rhombohedral Fe4GaGe3 (space group R3), (0001) face
functional: ML-r²SCAN
work function: 4.46 eV

Pd(001) on Na2O(110) (antifluorite structure)
functional: ML-r²SCAN+rVV10 with HSE06 band edges
φBn: 1.36 eV

monoclinic Sr3MnV2O8 (space group P2_1)
functional: ML-r²SCAN+U
compression modulus: 129 GPa

monoclinic Ti6TlFe10SbAs2 (space group Cm), (11-2) face
functional: ML-r²SCAN
work function: 4.08 eV